This document contains no calculations or measurements, only machine-learned estimates of what each named method would give. Some random noise has been added.

If ML-predicted HSE06 is used for the Au-on-Sn substitution next to an interstitial Ag atom in SnO2, the resulting pair dissociation energy (energy needed to split the neutral pair into isolated neutral defects) is 1.7 eV.
The ML-predicted HSE06 result for the binding energy of CdTe (F-43m) containing the P-on-Cd substitution and the Br_Te substitutional defect as nearest neighbours (remark: all defects neutral) is 0.89 eV.
The ML-predicted HSE06 result for the neutral-pair binding energy of Cr substituting for Ga next to Te at a site normally held by As in zinc-blende GaAs is 0.8 eV.
The pairing energy (isolated neutral defects minus neutral pair, positive if bound) that ML-predicted HSE06 assigns to the nearest-neighbour configuration of substitutional N on the As site and a single Al interstitial in zinc-blende BAs is 3.2 eV.
If you need the pair binding energy for a single Cl interstitial paired with the Sc_i defect at nearest-neighbour distance in CaF2 (remark: all defects neutral), ML-predicted HSE06 gives about 7.1 eV.
Density functional theory with ML-predicted HSE06 puts the pair binding energy (energy of the isolated neutral defects minus that of the neutral pair) for a complex of the vanadium interstitial and an extra Na atom between lattice sites at nearest-neighbour separation in litharge-type SnO at about -0.8 eV.
For the binding energy of the nearest-neighbour pair of one Co atom in an interstitial position and interstitial vanadium in GeO2 (P42/mnm) (remark: all defects neutral), ML-predicted HSE06 yields about 0.60 eV.
In ML-predicted HSE06, the pair binding strength (energy by which the neutral pair lies below its separate neutral constituents) associated with InGaAs2 (P-4m2) with N substituting for As sitting right next to Bi at a site normally held by Ga is about 1.6 eV.
Turning to the Re_In substitutional defect paired with one F atom in an interstitial position at nearest-neighbour distance in In2O3 (remark: all defects neutral), the ML-predicted HSE06 defect-defect binding energy amounts to about 2.1 eV.
Question: For one Bi atom in place of a host Se atom with the Pt adatom as its nearest neighbour in monolayer MoSe2, what is the defect-pair binding energy (all species neutral, positive for attraction) in ML-predicted HSE06? Answer: 1.4 eV.
With ML-predicted HSE06, the pair binding energy (neutral charge states, negative if unbound) for the nearest-neighbour configuration of the Te vacancy and the Au_i defect in CdTe (F-43m) is 2.4 eV.
Based on ML-predicted HSE06, the defect binding energy (pair and separate parts all uncharged, positive means bound) for a complex of one Cl atom in an interstitial position and substitutional Au on the Ca site at nearest-neighbour separation in CaF2 (Fm-3m) is estimated at 2.8 eV.
